Estimates from a network trained on simulations for possibly hypothetical materials (not first-principles results).

Compound; Symmetry; Method; Shear modulus [GPa]
GdB; R-3m; ML-r²SCAN; 37.8
LiCa12Al15Fe19Cu9; P4/mmm; ML-r²SCAN; 34.2